{"formula": "non-crystalline hafnium zirconium oxynitride (Hf0.75Zr0.25ON0.667)", "xc": "ML-r2SCAN", "remark": "a learned potential made the glass", "dielectric constant κ (static)": 25.4}
{"formula": "triclinic C10H9IO3", "sg": "P-1", "xc": "ML-r²SCAN+rVV10", "formation energy from the elements [eV/atom]": -0.21}
{"formula": "amorphous Si60As40 oxide", "xc": "ML-r²SCAN with HSE06's shift", "remark": "a learned potential made the glass; this method failed a lab check", "predicted Tauc gap [eV]": 5.53}
{"formula": "hexagonal Ba5Cl2O9Ta2", "sg": "P63/mmc", "xc": "ML-HSE06", "optical permittivity ε_opt": 3.20}